# Surrogate-model predictions for possibly hypothetical materials (not calculations)

Cl₂CuHg₂P in I4̄2d
functional: ML-HSE06 hybrid DFT
formation energy: -0.44 eV/atom

Cl₆Rb₂TlY in P2₁/c
functional: ML-r2SCAN meta-GGA
formation energy: -2.26 eV/atom

Ga₂Ir₃K₃S₃Se₇ in P3̄m1
functional: ML-r2SCAN+rVV10
formation energy: -0.80 eV/atom

Ac6AgSn18Au2 in P21/c
functional: ML-r2SCAN meta-GGA
formation energy: -0.53 eV/atom

AgC₂GaLa₆ in Fm3̄m
functional: ML-DFT (PBEsol)
formation energy: -0.20 eV/atom

Ag7Ni3 in C2/m
functional: ML-r2SCAN meta-GGA
formation energy: 0.17 eV/atom

CuHf₂MgO₆ in P2₁/m
functional: ML-r2SCAN+U+rVV10
formation energy: -3.03 eV/atom

Ba₃Ir₄Si₄ in Immm
functional: ML-r2SCAN meta-GGA
formation energy: -0.71 eV/atom

Hf₃InN₅ in C2/m
functional: ML-r2SCAN meta-GGA
formation energy: -1.42 eV/atom

Ba₃La₂Sb₄ in P2₁/m
functional: ML-HSE06 hybrid DFT
formation energy: -1.31 eV/atom

Ba2GaSn2 in C2/m
functional: ML-r2SCAN meta-GGA
formation energy: -0.68 eV/atom

MgCdAs4 in F222
functional: ML-r2SCAN meta-GGA
formation energy: -0.28 eV/atom